In place of calculations or measurements, all entries below give a machine-learned model's estimate of what the named method would yield. Some random noise has been added.

Note that the estimated r2SCAN+rVV10 separation energy per unit area (after relaxation, impurity kept on the side that minimizes the energy) for Ti(0001) deposited over 5.3e14 C atoms per square centimetre on Ga-ended Ti2GaC(0001) (211 MAX structure) (remark: this method has passed no lab check, and failed one on pairs that react) is about 3.8 J/m².
The estimated r2SCAN result for the relaxed work of adhesion of delafossite-type PdCoO2(01-12) covered first with H at a coverage of 1/2 ML and then with Sn(100) (remark: not checked against measurements) is 0.8 J/m2.
In the case of ZnO(10-10) (wurtzite structure) coated with Ir(111), with H at an areal density of 6.0 nm^-2 at the boundary (remark: this method failed a lab check: a work of adhesion's change between two substrates), the relaxed work of adhesion from estimated r2SCAN+rVV10 is about 1.5 J/m².
For a system consisting of Sb(0001) in contact with B-type pentoxide-type Ta2O5(100) across an interface containing 8.4 atoms of O per square nanometre (remark: this method failed a lab check: a work of adhesion's change between two substrates), the estimated r2SCAN+rVV10 work of separation after relaxation is 0.4 J/m2.
Within the estimated r2SCAN+rVV10 approximation, the impurity-modified work of separation for a layer of Au(001) on a substrate of polar orthorhombic hafnia-type ZrO2(210) with an amount of F equivalent to 3/4 ML sandwiched between them (remark: this method failed a lab check: a work of adhesion's change between two substrates) takes the value 1.8 J/m².
Result for La2O3(0001) (A-type sesquioxide structure) coated with CuZn(110), with 11.8 atoms/nm² of O at the boundary (remark: this method failed a lab check: a work of adhesion's change between two substrates), estimated r2SCAN+rVV10 level, interfacial work of separation (both surfaces relaxed, impurity retained by the one that binds it more strongly): 0.9 J/m2.
